Rough figures, taken from calculations and perturbed at random

Crystal; Case; Theory; Association energy for C_O[1+] + F_O[1+] → (C_O–F_O)[2+] (> 0 is attractive) [eV]
monoclinic hafnia; substitutional F on the O site next to substitutional C on the O site (F_O–C_O); approximate HSE06; 0.08